Surrogate-model predictions

cubic Pd (110)/hexagonal CoSn (10-10) interface / ML-estimated r²SCAN+rVV10 / work of separation per unit area 3.82 J/m^2
tetragonal CuAlTe₂ (103)/trigonal MgO₂H₂ (0001) interface / ML-estimated r²SCAN+rVV10 / work of separation per unit area 0.25 J/m^2
Fm-3m Na2S(111) on P-3m1 MgBr2(0001) / ML-estimated r²SCAN+rVV10 / work of separation per unit area 0.19 J/m^2
Re (0001) in contact with C49-structured HfSi₂ (111) / ML-estimated r²SCAN+rVV10 (remark: this method has passed no lab check, and failed one on pairs that react) / interface separation energy 4.23 J/m^2
cubic PdAs₂ (111)/hexagonal Ta₂AlC (0001) interface / ML-estimated r²SCAN+rVV10 / work of separation per unit area 3.74 J/m^2
Im-3m Ta(111) on Cmcm ZrTe5(010) / ML-estimated r²SCAN+rVV10 / work of separation per unit area 2.17 J/m^2
cubic ThN (100)/hexagonal PdTe (0001) interface / ML-estimated r²SCAN+rVV10 / work of separation per unit area 2.8 J/m^2
Co (0001) in contact with anti-rutile-structured Ti₂N (111) / ML-estimated r²SCAN+rVV10 (remark: this method has passed no lab check, and failed one on pairs that react) / interface separation energy 3.65 J/m^2